These calculated values have been blurred a little, so none is exact

At the approximate r2SCAN level, interstitial Mo atoms, q = +1 in ZnSe (space group F-43m) (zinc-blende, unpaired electrons: 1) (remark: The search reached its limit of time before it had tried every likely hop, so a lower path is likelier than usual; If the spin changes on the way, to 3 unpaired electrons, the barrier in r2SCAN could be as low as 0.98 eV; If the spin changes on the way, to 5 unpaired electrons, the barrier in r2SCAN could be as low as 0.67 eV) shows a migration barrier (in all three dimensions) of 1.35 eV.
At the approximate r2SCAN level, substitutional O on the C sublattice diffusing with a C vacancy [+2] in SiC (4H) shows a hopping barrier for long-range diffusion (within the (0 0 1) plane) of 4.21 eV.
At the approximate HSE06 level, the nearest-neighbour pair of the V_O defect and the V_O defect in monoclinic HfO2 shows a charge transition level (+1/0) below the conduction band minimum of 1.25 eV.
At the approximate HSE06 level, the As_N-Li_Ga complex in wurtzite GaN (space group P63mc) (remark: As_N–Li_Ga can rearrange into a lower defect) shows a stabilization energy of the pair in As_N(0) + Li_Ga(-2) → As_N–Li_Ga(-2) of -0.07 eV.
According to approximate HSE06, Ti replacing a Mg atom paired with an O vacancy in rock-salt MgO has a stabilization energy of the pair in Ti_Mg(0) + v_O(0) → Ti_Mg–v_O(0) of 0.99 eV.
At the approximate r2SCAN level, P_int^-1 in LaAlO3 (space group R-3c) (rhombohedral) (remark: r2SCAN's barrier changed by -0.32 eV from the smaller supercell to the larger, so it may not be converged in the cell's size) shows a diffusion barrier (in all three dimensions) of 1.06 eV.
According to approximate HSE06, N at an O site beside N at an O site in alpha-Al2O3 (space group R-3c) has an association energy for N_O(-1) + N_O(-1) → N_O–N_O(-2) of -0.4 eV.
According to approximate HSE06, a vacancy on the Al site beside substitutional C on the As sublattice in zinc-blende AlAs (remark: C_As–v_Al can rearrange into a lower defect; v_Al can rearrange into a lower defect) has a complex binding energy for total charge -1 of -0.24 eV.
According to approximate HSE06, a complex of hafnium on the gallium site and nitrogen replacing an oxygen atom in β-Ga2O3 (space group C2/m) has a transition level below conduction band (+1/0) of 2.3 eV.
According to approximate r2SCAN, interstitial W [+6] in In2O3 (bixbyite) (remark: r2SCAN's barrier changed by -1.14 eV from the smaller supercell to the larger, so it may not be converged in the cell's size; In r2SCAN a form with the displaced host atom further from the guest, or the host further rearranged, lies up to 1.2 eV below the lowest compact form) has a migration barrier (in all three dimensions) of 2.11 eV.
At the approximate r2SCAN level, Si on Sn moving with a neighbouring V_Sn [-4] in rutile SnO2 shows a migration barrier (along [0 0 1]) of 2.24 eV.
At the approximate HSE06 level, N on the B sublattice and substitutional Mg on the B site side by side in bulk hexagonal BN shows a binding energy of the pair in charge state 0 of 1.51 eV.